Estimated by a model fitted to DFT

{"formula": "hexagonal WC (10-11)/tetragonal YSi2 (101)", "xc": "surrogate r2SCAN+rVV10", "work per unit area to separate the interface into two free surfaces [J/m^2]": 3.1}
{"formula": "body-centered tetragonal Pa (101)/trigonal CaZn2P2 (10-11)", "xc": "surrogate r2SCAN+rVV10", "remark": "this method failed a lab check: work of separation", "work per unit area to separate the interface into two free surfaces [J/m^2]": 2.2}
{"formula": "rhombohedral Ti2O3 (01-12)/D03 LaMg3 (110)", "xc": "surrogate r2SCAN+rVV10", "work per unit area to separate the interface into two free surfaces [J/m^2]": 1.7}
{"formula": "I-42m Cu2HgGeS4(103) on Fm-3m Na2Se(111)", "xc": "surrogate r2SCAN+rVV10", "work per unit area to separate the interface into two free surfaces [J/m^2]": 0.4}
{"formula": "face-centered cubic Pt (110)/orthorhombic LaInO3 (110)", "xc": "surrogate r2SCAN+rVV10", "remark": "this method failed a lab check: work of separation", "work per unit area to separate the interface into two free surfaces [J/m^2]": 1.7}
{"formula": "TaN (10-11) [P-62m]/cubic Nb3Ge (110)", "xc": "surrogate r2SCAN+rVV10", "work per unit area to separate the interface into two free surfaces [J/m^2]": 4.3}
{"formula": "wurtz-stannite AgCd2GaS4 (100)/cubic PbSe (100)", "xc": "surrogate r2SCAN+rVV10", "work per unit area to separate the interface into two free surfaces [J/m^2]": 0.5}
{"formula": "orthorhombic NiSi (001)/cubic YMg (100)", "xc": "surrogate r2SCAN+rVV10", "work per unit area to separate the interface into two free surfaces [J/m^2]": 3.4}
{"formula": "Pm-3m Ni3Si(110) on Cmcm TiSi2(021)", "xc": "surrogate r2SCAN+rVV10", "work per unit area to separate the interface into two free surfaces [J/m^2]": 4.4}
{"formula": "bcc Cr (110)/tetragonal Cu2ZnSiTe4 (110)", "xc": "surrogate r2SCAN+rVV10", "remark": "this method failed a lab check: work of separation", "work per unit area to separate the interface into two free surfaces [J/m^2]": 2}
{"formula": "tetragonal V8N (100)/cubic SnF3 (100)", "xc": "surrogate r2SCAN+rVV10", "remark": "this method failed a lab check: work of separation", "work per unit area to separate the interface into two free surfaces [J/m^2]": 2.8}
{"formula": "cubic YSe (100)/orthorhombic PbBr2 (001)", "xc": "surrogate r2SCAN+rVV10", "remark": "this method failed a lab check: work of separation", "work per unit area to separate the interface into two free surfaces [J/m^2]": 0.6}
{"formula": "orthorhombic BaZnOS (001)/hexagonal ZnS (0001)A", "xc": "surrogate r2SCAN+rVV10", "work per unit area to separate the interface into two free surfaces [J/m^2]": 0.8}
{"formula": "Pm-3m Cu3Au(100) on Fm-3m LaBi(100)", "xc": "surrogate r2SCAN+rVV10", "work per unit area to separate the interface into two free surfaces [J/m^2]": 1.8}
{"formula": "columbite-type MgNb2O6 (010)/wolframite-type ZnWO4 (010)", "xc": "surrogate r2SCAN+rVV10", "work per unit area to separate the interface into two free surfaces [J/m^2]": 1.7}
{"formula": "I41/amd LuPO4(100) on P63/mmc WSe2(0001)", "xc": "surrogate r2SCAN+rVV10", "work per unit area to separate the interface into two free surfaces [J/m^2]": 0.3}
{"formula": "orthorhombic Ta5B6 (010)/cubic RbI (100)", "xc": "surrogate r2SCAN+rVV10", "remark": "this method failed a lab check: work of separation", "work per unit area to separate the interface into two free surfaces [J/m^2]": 0.4}
{"formula": "hexagonal PdTe (0001)/CdI2-type PdTe2 (0001)", "xc": "surrogate r2SCAN+rVV10", "work per unit area to separate the interface into two free surfaces [J/m^2]": 1.8}
{"formula": "hexagonal Nb4AlC3 (0001)/cubic InAs (111)A", "xc": "surrogate r2SCAN+rVV10", "remark": "this method failed a lab check: work of separation", "work per unit area to separate the interface into two free surfaces [J/m^2]": 3.1}
{"formula": "monoclinic Ta2Se3 (10-1)/cubic PrH2 (110)", "xc": "surrogate r2SCAN+rVV10", "work per unit area to separate the interface into two free surfaces [J/m^2]": 1.2}
{"formula": "cubic Co2MnSi (211)/triclinic In4Sn3O12 (001)", "xc": "surrogate r2SCAN+rVV10", "remark": "this method failed a lab check: work of separation", "work per unit area to separate the interface into two free surfaces [J/m^2]": 2.3}
{"formula": "Pbam PbZrO3(100) on P4/nmm NdOCl(001)", "xc": "surrogate r2SCAN+rVV10", "work per unit area to separate the interface into two free surfaces [J/m^2]": 0.5}
{"formula": "Cmmm Nb5B6(010) on Fm-3m ZrN(100)", "xc": "surrogate r2SCAN+rVV10", "work per unit area to separate the interface into two free surfaces [J/m^2]": 5.5}
{"formula": "P63/mmc Tm(10-10) on Pm-3m PrHg(100)", "xc": "surrogate r2SCAN+rVV10", "work per unit area to separate the interface into two free surfaces [J/m^2]": 2.2}
{"formula": "tetragonal Pd4S (100)/cubic Pd3Sn (110)", "xc": "surrogate r2SCAN+rVV10", "work per unit area to separate the interface into two free surfaces [J/m^2]": 3}
{"formula": "tetragonal Nb4N5 (100)/orthorhombic Ag2BaSnSe4 (010)", "xc": "surrogate r2SCAN+rVV10", "remark": "this method failed a lab check: work of separation", "work per unit area to separate the interface into two free surfaces [J/m^2]": 1.3}
{"formula": "face-centered cubic Pd (111)/tetragonal Rb2HgO2 (001)", "xc": "surrogate r2SCAN+rVV10", "remark": "this method failed a lab check: work of separation", "work per unit area to separate the interface into two free surfaces [J/m^2]": 0.4}
{"formula": "interface between CuZn (110) and Ni2B (112)", "xc": "surrogate r2SCAN+rVV10", "remark": "this method has passed no lab check, and failed one on pairs that react", "reversible work per unit area to separate the interface into two free surfaces [J/m^2]": 3.4}
{"formula": "cubic BaNbO3 (110)/rhombohedral AlF3 (10-14)", "xc": "surrogate r2SCAN+rVV10", "remark": "this method failed a lab check: work of separation", "work per unit area to separate the interface into two free surfaces [J/m^2]": 1.5}
{"formula": "hexagonal AlB2 (10-11)/MgCu2-type ScNi2 (111)", "xc": "surrogate r2SCAN+rVV10", "work per unit area to separate the interface into two free surfaces [J/m^2]": 4.1}
{"formula": "Fd-3m LuRh2(111) on Fm-3m Rh(110)", "xc": "surrogate r2SCAN+rVV10", "work per unit area to separate the interface into two free surfaces [J/m^2]": 4.3}
{"formula": "Pm-3m TbMg(100) on I-4m2 KGa3(112)", "xc": "surrogate r2SCAN+rVV10", "remark": "this method failed a lab check: work of separation", "work per unit area to separate the interface into two free surfaces [J/m^2]": 2.2}